Estimates for ideal, clean interfaces

the cubic HfRu(110)/tetragonal Hf2Si(211) interface was studied in ML-estimated r2SCAN+rVV10, where its work of separation equals 4.1 J m⁻².